Estimates for ideal, clean interfaces

hexagonal LaZn$_{5}$ (10-10)/hexagonal La (0001) stack; surrogate r²SCAN+rVV10; work of separation 2.5 J/m²